Calculated results with some random noise added

With approximate HSE06, we obtain for a complex of an interstitial H atom and a Zn-for-Ga substitution in zinc blende GaSb a complex binding energy (Fermi energy at mid-gap, positive = bound) of 0.31 eV.

With approximate r2SCAN, we obtain for interstitial Cr diffusion in monoclinic ZrO₂ (+3 charge state, unpaired electrons: 3) an E_m along [1 0 1] of 2.23 eV.

With approximate HSE06, we obtain for Si on Al's site next to a vacancy of O in alpha-Al2O3 [R-3c] (remark: Si_Al–v_O can rearrange into a lower defect) a complex binding energy (neutral defects, positive = bound) of 1.31 eV.

Calculations on Sn on Hf's site next to Sr on Hf's site in monoclinic HfO2 [P21/c] with approximate HSE06 (remark: the host may rearrange around Sn_Hf–Sr_Hf(+1); a lower state of Sn_Hf–Sr_Hf(+1) may be missing; the host may rearrange around Sr_Hf(+2)) yield a complex binding energy (Fermi level at the host's own trapped hole's level, positive = bound) of -0.27 eV.

With approximate HSE06, we obtain for a complex of a K-for-Sn substitution and an In-for-Sn substitution in romarchite (SnO) a complex binding energy (Fermi energy at the valence band edge, positive = bound) of 0.28 eV.

Calculations on a complex of a F-for-S substitution and a F-for-S substitution in 2H-MoS₂ [P6₃/mmc] with approximate HSE06 (remark: F_S–F_S(+2) has its parts in two layers) yield a complex binding energy (F_S[1+] + F_S[1+] → (F_S-F_S)[2+], positive = bound) of 0.02 eV.

Calculations on a complex of an interstitial H atom and Si on the N site in beta-Si₃N₄ [P6₃/m] with approximate HSE06 yield a complex binding energy (Si_N[1+] + Hᵢ[1+] → (Si_N-Hᵢ)[2+], positive = bound) of -1.22 eV.

Calculations on a complex of a Si-site vacancy and a F-for-O substitution in alpha-quartz SiO₂ with approximate HSE06 yield an E(0/1+) - E_VBM of 2.83 eV.

Calculations on a complex of a Mg-for-Hf substitution and a La-for-Hf substitution in monoclinic ZrHfO₄ [Pc] (ordered arrangement of the alloy atoms) with approximate HSE06 (remark: the host may rearrange around La_Hf–Mg_Hf(+2); the host may rearrange around La_Hf–Mg_Hf(+1)) yield an E(1+/2+) - E_VBM of 0.57 eV.

With approximate HSE06, we obtain for a complex of a Se-for-As substitution and a S-for-As substitution in cubic GaAs (remark: the host may rearrange around S_As–Se_As(0)) an E(0/2+) - E_VBM of 1.43 eV.

Calculations on a complex of an In-site vacancy and a Hf-for-In substitution in cubic In₂O₃ with approximate HSE06 yield a complex binding energy (neutral defects, positive = bound) of 1 eV.

Calculations on diffusion of Ca-site Ga via Ca vacancies in fluorite-type CaF₂ (-1 charge state) with approximate r2SCAN yield an energy barrier for three-dimensional migration of 1.42 eV.

Calculations on a complex of a Zn-for-Al substitution and a Ge-for-Al substitution in wurtzite AlN with approximate HSE06 yield an E(0/1+) - E_VBM of -0.2 eV.

With approximate HSE06, we obtain for F on O's site next to Fe on Ga's site in beta-Ga2O3 [C2/m] a complex binding energy (F_O[1+] + Fe_Ga[1-] → (F_O-Fe_Ga)[0], positive = bound) of 0.36 eV.

With approximate HSE06, we obtain for a complex of an interstitial H atom and a Ge-site vacancy in zinc blende SiGe [F4̄3m] (ordered arrangement of the alloy atoms) (remark: v_Ge–H_i(-2) can rearrange into a lower defect; v_Ge–H_i(-3) can rearrange into a lower defect; at or just beyond a band edge in HSE06) an E(3-/2-) - E_VBM of 0.94 eV.

With approximate HSE06, we obtain for a complex of a P-for-Te substitution and a N-for-Te substitution in cubic ZnTe [F4̄3m] (remark: the host may rearrange around N_Te–P_Te(+2)) a complex binding energy (N_Te[1-] + P_Te[1-] + 4 h⁺ → (N_Te-P_Te)[2+], positive = bound) of 0.68 eV.

Calculations on a complex of a C-site vacancy and a P-for-Si substitution in 4H-SiC [P6₃mc] with approximate HSE06 yield an E(1-/0) - E_VBM of 2.13 eV.

Calculations on the nitrogen–vacancy centre in cubic diamond (C) with approximate HSE06 yield a complex binding energy (N_C[0] + V_C[1-] → (N_C-V_C)[1-], positive = bound) of 4.14 eV.

With approximate r2SCAN, we obtain for diffusion of Co-site Au via Co vacancies in hcp Co an energy barrier for three-dimensional migration of 1.4 eV.

Calculations on S on P's site next to S on P's site in zinc-blende GaP [F-43m] with approximate HSE06 (remark: the host may rearrange around S_P–S_P(0)) yield a complex binding energy (neutral defects, positive = bound) of 0.73 eV.

Calculations on diffusion of Ni-site Ge via Ni vacancies in fcc Ni with approximate r2SCAN yield an energy barrier for three-dimensional migration of 1.22 eV.

With approximate HSE06, we obtain for a complex of substitutional Sb and substitutional As in diamond cubic Si [Fd3̄m] a complex binding energy (neutral defects, positive = bound) of 0.07 eV.

With approximate HSE06, we obtain for a complex of an interstitial H atom and a F-for-O substitution in quartz-type GeO₂ an E(0/2+) - E_VBM of 2.97 eV.

Calculations on a complex of an Y-site vacancy and a N-for-O substitution in bixbyite Y₂O₃ with approximate HSE06 (remark: N_O–v_Y(-4) may not be converged) yield an E(4-/3-) - E_VBM of 3.85 eV.

Calculations on a complex of a C-for-As substitution and a Be-for-Al substitution in zinc blende AlAs [F4̄3m] with approximate HSE06 (remark: Be_Al–C_As(0) may not be converged) yield a complex binding energy (neutral defects, positive = bound) of -0.03 eV.

With approximate HSE06, we obtain for a complex of an O-site vacancy and an Al-for-Zn substitution in monoclinic ZnGaInO₄ [P2/m] (ordered arrangement of the alloy atoms) an E(1+/3+) - E_VBM of 2.13 eV.

Calculations on a complex of a Sn-for-Ga substitution and a Sn-for-Ga substitution in wurtzite GaN [P6₃mc] with approximate HSE06 yield an E(1+/2+) - E_VBM of 3.26 eV.

With approximate HSE06, we obtain for a complex of a P-for-Te substitution and an Ag-for-Cd substitution in zinc blende CdTe (remark: the host may rearrange around Ag_Cd–P_Te(0)) an E_CBM - E(0/2+) of 1.51 eV.

Calculations on a complex of a Sc-for-Mg substitution and a Li-for-Mg substitution in rock salt MgO with approximate HSE06 (remark: at or just beyond a band edge in HSE06) yield an E(1-/0) - E_VBM of 7.19 eV.

Calculations on a complex of a N-site vacancy and a Mg-for-B substitution in h-BN with approximate HSE06 yield a complex binding energy (Mg_B[0] + V_N[1+] → (Mg_B-V_N)[1+], positive = bound) of 3.56 eV.

With approximate HSE06, we obtain for a complex of an interstitial F atom and a Ge vacancy in diamond-cubic Ge a complex binding energy (neutral defects, positive = bound) of 1.18 eV.

With approximate HSE06, we obtain for interstitial Ar diffusion in rutile SnO₂ (neutral) an E_m along [0 0 1] of 0.23 eV.